{"compound": "Sb16Si13Te56Se15 glass", "method": "ML-r2SCAN+D3", "remark": "a learned potential made the glass", "predicted Eg excluding tail states [eV]": 1.19}